Estimated by a model fitted to DFT

ML-estimated r2SCAN+rVV10 gives the tetragonal MgGeAs2(001)/hexagonal AgAlO2(10-10) interface a separation work of 1.1 J/m2.
ML-estimated r2SCAN+rVV10 gives the cubic Ta(111)/cubic Cu(100) interface a separation work of 3.6 J/m2.
ML-estimated r2SCAN+rVV10 predicts that Pm-3m YAg(110) on Imm2 Cu2SnTe3(010) has a separation work of 1.7 J/m2.
ML-estimated r2SCAN+rVV10 predicts that the cubic GeTe(100)/hexagonal GaS(0001) interface has a separation work of 0.3 J/m2.
ML-estimated r2SCAN+rVV10 gives the tetragonal Ti5Te4(110)/hexagonal TiSe(10-10) interface a separation work of 0.4 J/m2.
ML-estimated r2SCAN+rVV10 gives the hexagonal NbGe2(0001)/cubic Nb3Au(111) interface a separation work of 3.7 J/m2.
ML-estimated r2SCAN+rVV10 predicts that the tetragonal Zr2Si(001)/cubic ThGe(100) interface has a separation work of 2.9 J/m2.
ML-estimated r2SCAN+rVV10 predicts that R-3m CsICl2(01-12) on Fm-3m ZrO2(111) has a separation work of 0.3 J/m2.